Ga2FeSe3S (P1), S-on-Se antisite defect (S_Se), optimal growth conditions for forming the defect | ML-r2SCAN+rVV10 with HSE06 band edges (remark: further charges may be stable) | midgap formation energy: 0.11 eV
Co4Fe4H (I4/mmm) | ML-r2SCAN | predicted Eg: 0.00 eV
NiFeAs6 (Pn-3) | ML-r2SCAN | E_f: -0.20 eV/atom
Ba3Zn5 (Cmcm), (021) surface | ML-PBEsol | work function: 2.25 eV
Sr4Ga2In (R-3m) | ML-r2SCAN | intraband plasma frequency: 2.42 eV
crystalline Y/a-ZrO2 | ML-r2SCAN (remark: a learned potential made the glass; this method failed a lab check) | effective gate work function φm,eff: 3.51 eV
Al17Be6NaO32 (P-4m2), neutral O vacancy (V_O), oxygen-rich environment | ML-r2SCAN | formation energy: 6.88 eV
interface between Er3Si5 and F-terminated diamond (111) | ML-r2SCAN | interface energy per unit area: -5.12 J/m2